Throughout this document, values are a machine-learned model's estimates of what the named functional would produce, not calculations or measurements. Some random noise has been added.

Entry for the palladium-palladium pair (Pd_Ge–Pd_Ge) in zinc blende SiGe (ordered mixed crystal): surrogate HSE pair binding energy for neutral pair from neutral constituents (positive = bound) = 0.28 eV.
Note on a single Ru interstitial attached to a dopant-vacancy complex of composition NV in α-Ge (remark: all defects neutral): stepwise interstitial binding energy with surrogate HSE is 4.2 eV.
For interstitial Cl trapped by the Be4V cluster in diamond cubic silicon (Fd3̄m, #227) (remark: all defects neutral), surrogate HSE gives the incremental interstitial binding energy as 6.0 eV.
For reference, the surrogate HSE incremental binding energy (separate cluster and interstitial minus the combined complex, all neutral) for H at an interstitial site trapped by a dopant-vacancy complex of composition BeV in diamond-cubic germanium (Fd-3m) is about 2.23 eV.
In the case of the Ga–F complex (Ga<sub>Si</sub>–F<sub>Si</sub>) in diamond cubic elemental silicon, the binding energy (positive if they attract) (between neutral defects) from surrogate HSE is 1.8 eV.
In this work, the total binding energy (neutral cluster relative to all its separate neutral parts, positive if bound) for a single BeMgV defect in diamond cubic Si at the surrogate HSE level is 3.9 eV.
For the GeSeV cluster in diamond cubic Si (Fd-3m) (remark: all defects neutral), the surrogate HSE total cluster binding energy is 2.8 eV.
For reference, the surrogate HSE capture energy (drop in energy on adding one neutral interstitial to the neutral cluster) for diamond cubic Si (Fd-3m) containing interstitial F attached to a vacancy with three Ga on neighbouring lattice sites is 3.5 eV.
Within surrogate HSE, the binding energy of the added interstitial for the complex formed when Na at an interstitial site joins the Be4V cluster in silicon (Si) (remark: all defects neutral) comes to 3.2 eV.
